Machine-learning estimates, not calculations

TiC(100)/CuFeO2(01-12) interface / surrogate r2SCAN+rVV10 (remark: this method failed a lab check: work of separation) / work of separation: 2.22 J/m²
Th(100)/Ta3Al2C(100) interface / surrogate r2SCAN+rVV10 / work of separation: 3.59 J/m²
PdTe(10-10)/WSi2(001) interface / surrogate r2SCAN+rVV10 / work of separation: 1.33 J/m²
Ni2In3(10-10)/FeNi3(100) interface / surrogate r2SCAN+rVV10 / work of separation: 3.5 J/m²
Fm-3m Cs2GeF6(110) on Fm-3m LiI(110) / surrogate r2SCAN+rVV10 / work of separation: 0.32 J/m²
Pt(110)/VN(100) interface / surrogate r2SCAN+rVV10 / work of separation: 2.7 J/m²
P21/m PbTi3O7(001) on P4/nmm SrTiN2(001) / surrogate r2SCAN+rVV10 / work of separation: 1.64 J/m²
Ge2ON2(110)/ScAl3N4(010) [wurtzite (11-20)] interface / surrogate r2SCAN+rVV10 / work of separation: 3.27 J/m²
Pnma SrNbO3(010) on P-3m1 SrMg2Bi2(0001) / surrogate r2SCAN+rVV10 (remark: this method failed a lab check: work of separation) / work of separation: 1.33 J/m²
Nb5B6(010)/CsH(100) interface / surrogate r2SCAN+rVV10 (remark: this method failed a lab check: work of separation) / work of separation: 1.13 J/m²
TaP(103)/CuAl2(211) interface / surrogate r2SCAN+rVV10 / work of separation: 2.13 J/m²
Ti2InN(0001)/BiF3(010) interface / surrogate r2SCAN+rVV10 (remark: this method failed a lab check: work of separation) / work of separation: 3.48 J/m²
YB-terminated YB2(11−21) (aluminium diboride structure) covered by Li(110) / surrogate r2SCAN+rVV10 (remark: this method has passed no lab check, and failed one on pairs that react) / work of separation: 1.76 J/m²
cubic LaAlO3(110)/NaYS2(10-14) interface / surrogate r2SCAN+rVV10 / work of separation: 1.15 J/m²
Fddd TiSi2(001) on P63/mcm Sc5Si3(0001) / surrogate r2SCAN+rVV10 / work of separation: 2.66 J/m²
CoAl(110)/V3Si(110) interface / surrogate r2SCAN+rVV10 / work of separation: 4.62 J/m²
trigonal GeO2(10-10)/SiGe(110) interface / surrogate r2SCAN+rVV10 / work of separation: 2.57 J/m²
LaSb(100)/TmMg(100) interface / surrogate r2SCAN+rVV10 / work of separation: 1.59 J/m²
ZrNi3(10-10)/MgCN2(01-12) interface / surrogate r2SCAN+rVV10 (remark: this method failed a lab check: work of separation) / work of separation: 1.16 J/m²
YCo5(0001)/LiAlSi(110) interface / surrogate r2SCAN+rVV10 (remark: this method failed a lab check: work of separation) / work of separation: 3.05 J/m²
TaC(100)/ZrAl3(001) interface / surrogate r2SCAN+rVV10 / work of separation: 2.12 J/m²
Ti(10-10)/HfS2(0001) interface / surrogate r2SCAN+rVV10 (remark: this method failed a lab check: work of separation) / work of separation: 2.36 J/m²
PbS(100)/RbAgO(110) interface / surrogate r2SCAN+rVV10 / work of separation: 0.42 J/m²
OsB2(210) (ruthenium diboride structure) covered by Ru(0001) / surrogate r2SCAN+rVV10 (remark: this method has passed no lab check, and failed one on pairs that react) / work of separation: 4.26 J/m²